Estimated by a model fitted to DFT

Compound; Method; Remark; Work of separation [J m-2]
Pmn21 WTe2(001) on P21/m TaSe3(10-1); ML-r2SCAN+rVV10; -; 0.26
I4/mmm NbPd3(001) on P4/nmm AcOCl(001); ML-r2SCAN+rVV10; this method failed a lab check: work of separation; 0.8
NbIr₃(110) on ZrSiS(001); ML-r2SCAN+rVV10; -; 2.3
FeNi(100) on Sr₂Nb₂O₇(010); ML-r2SCAN+rVV10; this method failed a lab check: work of separation; 1.34
Rh(110) on SrZnF₄(001); ML-r2SCAN+rVV10; this method failed a lab check: work of separation; 0.79
Zn(0001) on Ca₄As₂O(101); ML-r2SCAN+rVV10; this method failed a lab check: work of separation; 1.06
BaNb₄O₆(001) on Pd₃Sn(110); ML-r2SCAN+rVV10; -; 1.63
NbAs₂(001) on CrB(111); ML-r2SCAN+rVV10; -; 3.41
Co₂MnSi(111) on Zr₂Ni(110); ML-r2SCAN+rVV10; -; 4.55
NbAu₂(101̄0) on ZnV₂O₆(201); ML-r2SCAN+rVV10; this method failed a lab check: work of separation; 3.03
Ti₂GaN(101̄0) on Al(100); ML-r2SCAN+rVV10; -; 1.75
Au(100) on Li₂Se(110); ML-r2SCAN+rVV10; this method failed a lab check: work of separation; 1
Pd₃Sn(100) on CaAg(001); ML-r2SCAN+rVV10; -; 2.94
R-3 ZnSnF6(01-12) on P42/nmc ZrO2(100); ML-r2SCAN+rVV10; -; 0.8
R-3c CaCO3(0001) on P-3m1 Sm2O2S(0001); ML-r2SCAN+rVV10; -; 0.92
bcc W(110) on Ta₂Si(211); ML-r2SCAN+rVV10; -; 5.59
P42/mnm V8N(110) on Pbca PdSe2(001); ML-r2SCAN+rVV10; this method failed a lab check: work of separation; 3.58
P63/mmc Hf2S(0001) on Fd-3m LaMg2(110); ML-r2SCAN+rVV10; -; 2.51
I4/mcm Ta2Si(211) on P6/mmm TiB2(0001); ML-r2SCAN+rVV10; -; 5.15
Ta₂Ni(211) on bcc W(111); ML-r2SCAN+rVV10; -; 5.56
CoAl(110)/orthorhombic perovskite-structured CaSnO₃(001); ML-r2SCAN+rVV10; this method failed a lab check: a work of adhesion's change between two substrates; 2.38
CuS₂(110) on WS₂(0001); ML-r2SCAN+rVV10; this method failed a lab check: work of separation; 0.25
Pm-3m YbHg(110) on Im-3m Fe(100); ML-r2SCAN+rVV10; -; 2.23
ScTe(101̄0) on CaAg(010); ML-r2SCAN+rVV10; -; 0.65